- triclinic C28H26Cu2N6S4 (P-1): ML-r2SCAN+rVV10 ΔE to next CB 0.47 eV
- Rb2AuI5 (I4mm): ML-r2SCAN+rVV10 ΔE to next CB 3.91 eV